Machine-learning estimates, not calculations

* cubic Ir(110) on a rhombohedral RbTmO2(0001) substrate: ML-r2SCAN+rVV10 (remark: this method failed a lab check: work of separation) work of interfacial separation 0.54 J m⁻²
* bcc Nb(110) on an orthorhombic SrSi6N8(110) substrate: ML-r2SCAN+rVV10 (remark: this method failed a lab check: work of separation) work of interfacial separation 3.69 J m⁻²
* cubic HfRu(110) on a rock-salt ErAs(100) substrate: ML-r2SCAN+rVV10 work of interfacial separation 2.33 J m⁻²
* tetragonal WB(001) on an orthorhombic Y3Ge5(011) substrate: ML-r2SCAN+rVV10 work of interfacial separation 2.49 J m⁻²
* hexagonal FeSn(10-10) on a hexagonal ZrNi3(0001) substrate: ML-r2SCAN+rVV10 work of interfacial separation 3.16 J m⁻²
* fcc Ag(110) on an orthorhombic SrZrO3(001) substrate: ML-r2SCAN+rVV10 (remark: this method failed a lab check: work of separation) work of interfacial separation 0.97 J m⁻²
* rhombohedral RbLaO2(0001) on a rhombohedral LaCuO2(11-20) substrate: ML-r2SCAN+rVV10 work of interfacial separation 0.37 J m⁻²
* Pm-3m ZrRu(100) on C2/c Ba2ZnO3(001): ML-r2SCAN+rVV10 (remark: this method failed a lab check: work of separation) work of interfacial separation 1.7 J m⁻²
* A15 Nb3Au(100) on a rock-salt InTe(111) substrate: ML-r2SCAN+rVV10 work of interfacial separation 2.57 J m⁻²
* β-Ta2N(11-2-1) on a trigonal MgI2(0001) substrate: ML-r2SCAN+rVV10 (remark: this method failed a lab check: work of separation) work of interfacial separation 0.28 J m⁻²
* CrB-structured TaB(101)–Sc(0001) interface: ML-r2SCAN+rVV10 (remark: this method has passed no lab check, and failed one on pairs that react) work of separation (WoS) 3.69 J m⁻²
* hexagonal SrPd5(0001) on a palmierite-type Ba3P2O8(0001) substrate: ML-r2SCAN+rVV10 (remark: this method failed a lab check: work of separation) work of interfacial separation 1.08 J m⁻²